Properties predicted by machine learning (not simulated directly):

[ML-r2SCAN+rVV10] Cu(001) on BaF2(110) (fluorite structure) (remark: this method failed a lab check): interface separation energy = 0.42 J m⁻²
[ML-r2SCAN+rVV10] V(110) on NiGe(210) (MnP structure) (remark: this method failed a lab check): interface separation energy = 3.72 J m⁻²
[ML-r2SCAN+rVV10] CoSi2(111) (fluorite structure)–Cu3Au(111) interface (remark: this method failed a lab check): interface separation energy = 3.00 J m⁻²
[ML-r2SCAN+rVV10] Pb(001) on La2O3(0001) (A-type sesquioxide structure) (remark: this method failed a lab check): interface separation energy = 0.41 J m⁻²
[ML-r2SCAN+rVV10] NiAl(110) on Ta-ended TaN(0001) (ε-TaN structure) (remark: this method failed a lab check): interface separation energy = 4.87 J m⁻²
[ML-r2SCAN+rVV10] Li2O(111) (antifluorite structure)–Co(0001) interface (remark: this method failed a lab check): interface separation energy = 0.66 J m⁻²
[ML-r2SCAN+rVV10] Pt(111) on NiSi2(111) (fluorite structure) (remark: this method failed a lab check): interface separation energy = 4.01 J m⁻²
[ML-r2SCAN+rVV10] CuAu(101) on LaAlO3(10−10) (rhombohedral perovskite structure) (remark: this method failed a lab check): interface separation energy = 0.86 J m⁻²
[ML-r2SCAN+rVV10] PtCoO2(01−12) (delafossite structure)–Pd(001) interface (remark: this method failed a lab check): interface separation energy = 2.38 J m⁻²
[ML-r2SCAN+rVV10] KBr(110) (rock salt structure)–TiAl(101) interface (remark: this method failed a lab check): interface separation energy = 0.48 J m⁻²
[ML-r2SCAN+rVV10] NaF(110) (rock salt structure)–Pt3Sn(111) interface (remark: this method failed a lab check): interface separation energy = 0.65 J m⁻²
[ML-r2SCAN+rVV10] BiOCl(001) (matlockite structure)–K(110) interface (remark: this method failed a lab check): interface separation energy = 0.50 J m⁻²